{"compound": "triclinic Al7InY8O24", "space_group": "P-1", "method": "ML-r²SCAN", "hole polaron binding [meV]": 352}
{"compound": "SrSe", "space_group": "Pnma", "method": "ML-r2SCAN+rVV10 and r2SCAN", "hole polaron binding [meV]": 58}
{"compound": "monoclinic Pb2AuIO6", "space_group": "P2_1/c", "method": "ML-r²SCAN", "hole polaron binding [meV]": 141}
{"compound": "orthorhombic AuNaO2", "space_group": "Cmcm", "method": "ML-r²SCAN", "hole polaron binding [meV]": 147}
{"compound": "trigonal Bi3In4Al6K4Te18", "space_group": "P-3m1", "method": "ML-r²SCAN", "hole polaron binding [meV]": 30}
{"compound": "CsNbMoS5O2", "space_group": "P21/m", "method": "ML-r2SCAN+rVV10 and r2SCAN", "hole polaron binding [meV]": 76}
{"compound": "BiSCl", "space_group": "Pmc21", "method": "ML-r2SCAN+rVV10 and r2SCAN", "hole polaron binding [meV]": 66}
{"compound": "orthorhombic ZnLaCsSiS7", "space_group": "Ccc2", "method": "ML-r2SCAN+rVV10 and r2SCAN", "hole polaron binding [meV]": 79}
{"compound": "hexagonal PbBa3O4", "space_group": "P6_3", "method": "ML-r2SCAN+rVV10 and r2SCAN", "hole polaron binding [meV]": 204}
{"compound": "La2Ti3O9", "space_group": "P63/m", "method": "ML-r²SCAN", "hole polaron binding [meV]": 319}
{"compound": "orthorhombic Zn3P2O6", "space_group": "Pbam", "method": "ML-r²SCAN", "hole polaron binding [meV]": 227}
{"compound": "HfBi2BSbO9", "space_group": "P-1", "method": "ML-r²SCAN", "hole polaron binding [meV]": 267}
{"compound": "monoclinic PdSiSe3", "space_group": "C2/m", "method": "ML-r2SCAN+rVV10 and r2SCAN", "hole polaron binding [meV]": 9.2}
{"compound": "monoclinic Ca3Si2P4", "space_group": "P2_1/c", "method": "ML-r²SCAN", "hole polaron binding [meV]": 33}
{"compound": "cubic AlIn7P8", "space_group": "F-43m", "method": "ML-r2SCAN+rVV10 and r2SCAN", "hole polaron binding [meV]": 15.0}
{"compound": "Sc2CeS5", "space_group": "Pnma", "method": "ML-r²SCAN", "hole polaron binding [meV]": 39}
{"compound": "monoclinic Cd2Zn3BeS6", "space_group": "Cm", "method": "ML-r²SCAN", "hole polaron binding [meV]": 51}
{"compound": "tetragonal Al2CuNaSe4", "space_group": "I-42m", "method": "ML-r²SCAN", "hole polaron binding [meV]": 48}
{"compound": "monoclinic GaLaBaO4", "space_group": "P2_1/c", "method": "ML-r²SCAN", "hole polaron binding [meV]": 306}
{"compound": "tetragonal Cd2Ge33As12P4", "space_group": "I-42d", "method": "ML-r2SCAN+rVV10 and r2SCAN", "hole polaron binding [meV]": 1.90}
{"compound": "cubic Tl3CsBr4", "space_group": "Pm-3m", "method": "ML-r2SCAN+rVV10 and r2SCAN", "hole polaron binding [meV]": 52}
{"compound": "Ba2Ag2TeSF2", "space_group": "P4mm", "method": "ML-r²SCAN", "hole polaron binding [meV]": 93}
{"compound": "beta-SrNH", "method": "ML-r²SCAN", "hole polaron binding [meV]": 173}
{"compound": "monoclinic SnLi9Na2As2P33", "space_group": "P2_1", "method": "ML-r2SCAN+rVV10 and r2SCAN", "hole polaron binding [meV]": 25.8}